Rough figures, taken from calculations and perturbed at random

1. ferroelectric orthorhombic HfO2, 1NN complex of C at a site normally held by O with the C-on-O substitution: approximate HSE06 (remark: the host may rearrange around C_O–C_O(+6); C_O–C_O(+6) may not be converged; a level of C_O–C_O may be missing) fixed-charge binding energy for C_O(+3) + C_O(+3) → C_O–C_O(+6) 1.97 eV
2. silicon, nearest-neighbour pair of a single B atom replacing Si and Ge on the Si sublattice: approximate HSE06 binding energy (positive if they attract) (Fermi level at mid-gap) 0.28 eV
3. diamond, Si substituting for C immediately neighbouring Ge at a site normally held by C: approximate HSE06 binding energy at E_F = the conduction band's bottom -2.5 eV
4. SiGe, ordered as zinc blende (the real alloy is random), complex of As replacing a Si atom and a Ge vacancy: approximate HSE06 (remark: As_Si–v_Ge(-2) can rearrange into a lower defect; v_Ge(-3) can rearrange into a lower defect) complex binding energy with E_F at the conduction band's bottom 1.71 eV